Estimates for ideal, clean interfaces

At the estimated r2SCAN+rVV10 level, C2/m BaBiO₃(001) deposited on R3̄m KPrO₂(0001) shows an interface separation energy of 1.06 J m-2.